Estimated by a model fitted to DFT

ordered Hf0.5Zr0.5O2 [Pc], (La_Zr + K_i) complex, modeled as an ordered alloy
functional: estimated HSE06
remark: shallow levels aren't counted
trap level Et − Ev (+1/0): 0.61 eV

C [Fd-3m], Cu on C's site next to Sn on C's site
functional: surrogate HSE06
remark: shallow levels aren't counted
trap level Et − Ev (0/-1): 1.9 eV